Surrogate-model predictions for known or invented materials

Within ML-r²SCAN, ScAlCr<sub>4</sub>Si<sub>4</sub>N<sub>2</sub> (Pbcm) is found to have a rms Fermi velocity of 1.97 ×10⁵ m/s.

Within ML-r²SCAN, Al<sub>3</sub>Ni<sub>2</sub>Pd<sub>12</sub>Rh<sub>4</sub> (R-3m) is found to have a rms Fermi velocity of 3.13 ×10⁵ m/s.

Rh<sub>4</sub>ScGa<sub>5</sub> (P4/mmm) was studied in ML-r²SCAN, where its rms Fermi velocity equals 5.05 ×10⁵ m/s.

Within ML-r²SCAN, MgTaCP (P6<sub>3</sub>mc) is found to have a rms Fermi velocity of 4.96 ×10⁵ m/s.

Fe4Ge2CN (P-3m1) was studied in ML-r²SCAN, where its rms Fermi velocity equals 2.85 ×10⁵ m/s.

Within ML-r²SCAN, Y<sub>2</sub>Lu<sub>2</sub>Ge<sub>2</sub>IrO<sub>4</sub> (I4/mmm) is found to have a rms Fermi velocity of 6.56 ×10⁵ m/s.

Sc<sub>2</sub>NiIr<sub>3</sub>P<sub>4</sub> (P-4m2) was studied in ML-r²SCAN, where its rms Fermi velocity equals 4.03 ×10⁵ m/s.

La<sub>2</sub>Mg<sub>3</sub>Zn (P6<sub>3</sub>/mmc) was studied in ML-r²SCAN, where its rms Fermi velocity equals 3.26 ×10⁵ m/s.